Estimates for ideal, clean interfaces

## Cmcm ScGe2(010) on P21/c Pd7Se2(001)
ML-estimated r2SCAN+rVV10 results
work of separation: 3.3 J/m²

## cubic LaSn₃(100)/cubic LuS(100) interface
ML-estimated r2SCAN+rVV10 results
work of separation: 1.4 J/m²

## cubic LuRh₂(100)/orthorhombic Na₂PtO₂(011) interface
ML-estimated r2SCAN+rVV10 results
remark: this method failed a lab check: work of separation
work of separation: 1.6 J/m²

## C(001) (diamond type)/TiAl(101) interface
ML-estimated r2SCAN+rVV10 results
remark: this method failed its lab check
work of separation: 3.9 J/m²

## ferroelectric orthorhombic ZrO₂(100)/trigonal CdAs₂O₆(10-10) interface
ML-estimated r2SCAN+rVV10 results
work of separation: 2.6 J/m²

## Fm-3m ScB12(110) on R-3m Sr3P2O8(01-12)
ML-estimated r2SCAN+rVV10 results
remark: this method failed a lab check: work of separation
work of separation: 1.9 J/m²

## B2 TiTc(100)/pyrite-type PdSb₂(111) interface
ML-estimated r2SCAN+rVV10 results
work of separation: 3.3 J/m²

## trigonal ZrTe₂(0001)/rhombohedral RbYS₂(0001) interface
ML-estimated r2SCAN+rVV10 results
remark: this method failed a lab check: work of separation
work of separation: 0.3 J/m²

## P63/mmc Tl(10-10) on Pnma PtGe(011)
ML-estimated r2SCAN+rVV10 results
work of separation: 1.4 J/m²

## trigonal TiSe₂(0001)/hexagonal Ti(10-10) interface
ML-estimated r2SCAN+rVV10 results
work of separation: 2.6 J/m²

## hexagonal C(0001)/B2 TiRe(100) interface
ML-estimated r2SCAN+rVV10 results
work of separation: 2 J/m²

## CuZn(110) on VB(101) (CrB structure)
ML-estimated r2SCAN+rVV10 results
remark: this method has passed no lab check, and failed one on pairs that react
work of separation: 3.2 J/m²